Approximate values from a learned model for possibly hypothetical materials (not simulated directly).

BaY2ZnS5 (I4/mcm), substitutional Br on the S site (Br_S) by ML-HSE06 (remark: further charges may be stable) -> ε(+/0) − Ev 2.30 eV
MgZn2WN4 (P-4), S on N's site by ML-HSE06 (remark: further charges may be stable) -> ε(+/0) − Ev 2.95 eV
AgAlGe2Te6 (C2/c), Ge self-interstitial (Ge_i) by ML-HSE06 (remark: further charges may be stable) -> ε(+/0) − Ev 0.50 eV
P2O5 (C2/c), substitutional Cl on the O site (Cl_O) by ML-r2SCAN with HSE06 band edges (remark: further charges may be stable) -> ε(+/0) − Ev 4.85 eV
Si5O4N4 (Pca21), Si vacancy defect (Vac_Si) by ML-r2SCAN with HSE06 band edges (remark: further charges may be stable) -> ε(+/0) − Ev 1.26 eV
AuGeAs (C2), substitutional O on the As site (O_As) by ML-HSE06 (remark: further charges may be stable) -> ε(+/0) − Ev 0.37 eV
ErCuS2 (Pnma), substitutional Ag on the Cu site (Ag_Cu) by ML-HSE06 (remark: further charges may be stable; 4f levels left out) -> ε(+/0) − Ev 0.07 eV
AgCd2GaO4 (I-42m), Ga on the Cd site (Ga_Cd) by ML-DD-RSH-CAM (remark: further charges may be stable) -> ε(+/0) − Ev 1.64 eV
CuAlO2 (P63/mmc), Si on Al's site by ML-r2SCAN with HSE06 band edges (remark: further charges may be stable) -> ε(+/0) − Ev 3.36 eV
InGa7N8 (Cm), N vacancy by ML-DD-RSH-CAM (remark: further charges may be stable) -> ε(+/0) − Ev 3.02 eV
HfSnSi2O7 (C2), substitutional vanadium on the Hf site by ML-r2SCAN with HSE06 band edges (remark: further charges may be stable) -> ε(+/0) − Ev 0.71 eV
YVO4 (I41/amd), H at an interstitial site (H_i) by ML-DD-RSH-CAM (remark: further charges may be stable) -> ε(+/0) − Ev 3.44 eV
RbCeTe2 (R-3m), Te on the Ce site (Te_Ce) by ML-r2SCAN+rVV10 with HSE06 band edges (remark: further charges may be stable) -> ε(+/0) − Ev 0.61 eV
Na3Tm2InSe6 (C2/m), substitutional Sn on the In site (Sn_In) by ML-HSE06 (remark: further charges may be stable; 4f levels left out) -> ε(+/0) − Ev 1.17 eV
Sc2SSe2 (Immm), substitutional F on the Se site (F_Se) by ML-HSE06 (remark: further charges may be stable) -> ε(+/0) − Ev 1.66 eV
InP (F-43m), substitutional O on the P site (O_P) by ML-HSE06 (remark: further charges may be stable) -> ε(+/0) − Ev 1.11 eV
Bi7Ta3O18 (P1), substitutional Mo on the Ta site (Mo_Ta) by ML-r2SCAN with HSE06 band edges (remark: further charges may be stable) -> ε(+/0) − Ev 2.47 eV
IrAsSe (P213), substitutional F on the Se site (F_Se) by ML-DD-RSH-CAM (remark: further charges may be stable) -> ε(+/0) − Ev 1.47 eV
Sc4Hf4Ge7Se21 (P3), Sc on Ge's site by ML-r2SCAN+rVV10 with HSE06 band edges (remark: further charges may be stable) -> ε(+/0) − Ev 1.09 eV
BaSiP2 (I-42d), P vacancy defect (Vac_P) by ML-r2SCAN with HSE06 band edges (remark: further charges may be stable) -> ε(+/0) − Ev 1.01 eV
YScSe3 (C2/m), Ni on Sc's site by ML-DD-RSH-CAM (remark: further charges may be stable) -> ε(+/0) − Ev 0.01 eV
AlZn14Cd7Sb3O27 (P-1), Li at an interstitial site (Li_i) by ML-r2SCAN with HSE06 band edges (remark: further charges may be stable) -> ε(+/0) − Ev 2.02 eV
KNO3 (R-3c), N self-interstitial (N_i) by ML-r2SCAN with HSE06 band edges (remark: further charges may be stable) -> ε(+/0) − Ev 2.05 eV
BeCdSi2P4 (I-4), Ho on Cd's site by ML-HSE06 (remark: further charges may be stable; 4f levels left out) -> ε(+/0) − Ev 1.87 eV